Estimated by a model fitted to DFT

SiC, C-site Cr with an adjacent C vacancy in charge state +1, 4H
functional: ML-estimated HSE06
migration barrier: 5.46 eV